Surrogate-model predictions

* Al2O3 (R-3c), Mn migration by the vacancy mechanism, corundum, on Al's site, paired with a vacancy of Al, charge -3: surrogate HSE06 migration barrier 2.48 eV
* beta-Ga2O3 (#12), K(Ga)-C(O) pair: surrogate HSE06 binding energy (positive if they attract) (C_O(+4) + K_Ga(-2) → C_O–K_Ga(+2)) 3.73 eV
* ordered ferroelectric Hf0.5Zr0.5O2 (#7), migration of the selenium interstitial, q=-2: ML-estimated r2SCAN migration barrier 1.21 eV
* orthorhombic Si2N2O (#36), migration of the selenium interstitial, q=0: ML-r2SCAN migration barrier 0.65 eV
* molybdenite (MoS2) (#194), N(i)-Re(Mo) pair: ML-HSE06 binding energy (positive if they attract) (between neutral defects) 0.94 eV
* wurtzite AlN (P63mc), P on Al's site next to Sc on Al's site: ML-estimated HSE06 (remark: shallow levels aren't counted) transition level above valence band (+2/0) 3.76 eV
* 4H-SiC, Cl(C)-Cl(C) pair: estimated HSE06 binding energy (positive if they attract) (Cl_C(+3) + Cl_C(+3) → Cl_C–Cl_C(+6)) -3.21 eV
* InP (indium phosphide), migration of the aluminum interstitial, q=+3: estimated HSE06 migration barrier 1.51 eV
* beta-Si3N4 (#176), Li(i)-Li(i) pair: ML-HSE06 binding energy (positive if they attract) (Li_i(-1) + Li_i(+1) → Li_i–Li_i(0)) 1.82 eV
* Ge (Fd-3m), Cu migration by the vacancy mechanism, diamond-cubic, on Ge's site, paired with a vacancy of Ge, charge +1: ML-predicted r2SCAN migration barrier 0.82 eV
* zircon (ZrSiO4), Ta(Zr)-C(O) pair: ML-estimated HSE06 (remark: shallow levels aren't counted) transition level above valence band (+3/+1) 2.44 eV
* m-ZrO2, Ni(i)-Si(O) pair: ML-predicted HSE06 binding energy (positive if they attract) (Fermi level at mid-gap) 0.5 eV